the Bi3Ga/a-Al2O3 interface was studied in ML-DFT-r2SCAN (remark: a learned potential made the glass; this method failed a lab check), where its effective workfunction Φ_eff equals 4.27 eV.
Within ML-r2SCAN+rVV10, S0.48As0.28Se0.24 glass (remark: a learned potential made the glass) is found to have a Young's modulus of 12.9 GPa.
the Pt(001)–rutile-structured SiO2(100) interface was studied in ML-r2SCAN+rVV10 with HSE06 band edges, where its Schottky barrier to the conduction band equals 3.17 eV.
Within ML-r2SCAN+rVV10, Nb4CoTe3Se (P4mm) is found to have a formation energy from the elements of -0.51 eV atom⁻¹.
The Pd_Cs–Cs_Pd double antisite in cesium palladium selenide Cs2PdSe8 (I41/acd, tetragonal) (charge: 0) was studied in ML-r2SCAN+rVV10, where its defect formation energy E_form of a closely spaced antisite pair equals 2.30 eV.
Within ML-r2SCAN+rVV10, Ag2GaSbO4 (I-4) is found to have an effective mass of a hole (m*h) of 1.78 m₀.
Tl at the Cr position (TlCr) in gold chromium selenide AuCrSe2 (R-3m, rhombohedral) (at the allowed chemical potentials that minimize its formation energy) was studied in ML-r2SCAN+rVV10 with HSE06 band edges (remark: further charges may be stable), where its ΔHf (EF = E_VBM + Eg/2) equals 1.58 eV.
YNb31C31H (P4mm, tetragonal) was studied in ML-DFT-r2SCAN, where its predicted VBM–CBM gap equals 0.00 eV.
the lithium tantalum nitride LiTaN2 (I-42d, tetragonal) was studied in ML-DFT-r2SCAN, where its me* equals 0.65 m₀.
a (0001)-oriented Ti10B3Sb3 surface (P-62m, hexagonal) was studied in ML-RPBE, where its E_ads(N) from RPBE equals -2.97 eV.
a (1 0 2)-oriented stannite Cu2HgSnS4 surface (from the bulk band edges) was studied in ML-DFT-r2SCAN, where its ionization potential (IP) equals 5.30 eV.
a (0 0 1)-oriented Na3Al(PO4)2 surface (C2/m, monoclinic) was studied in ML-DFT-r2SCAN, where its ionization potential (IP) equals 5.47 eV.
Within ML-RPBE, the (0 0 1) facet of niobium nickel boride NbNi2B2 (I4/mmm, tetragonal) is found to have an E_ads(C) from RPBE of 1.07 eV.
Within ML-DFT-r2SCAN, Cu3OSi4 (P21/m, monoclinic) is found to have an average linear thermal expansion coefficient at 300 K of 10.8 ×10⁻⁶ K⁻¹.
A neutral vacant Cd site (VCd) in cadmium beryllium telluride CdBeTe2 (I-42d, tetragonal) (Cd-rich) was studied in ML-r2SCAN+rVV10, where its defect formation enthalpy ΔHf equals 2.66 eV.
Within ML-DFT-r2SCAN, Ca3AuAl3Si2 (P-62m) is found to have a predicted VBM–CBM gap of 0.00 eV.